| crystal | symmetry | functional | unscreened plasma frequency [eV] |
|---|---|---|---|
| AuWPd2Mn | I41/amd, #141 | ML-r2SCAN | 4.06 |
| CoPd6As2 | Fmmm, #69 | ML-r2SCAN | 3.79 |
| Ga3Fe2Co8Ag3 | R3 | ML-r2SCAN | 4.94 |
| Mn2Al3Cu2 | C2/m | ML-r2SCAN | 3.45 |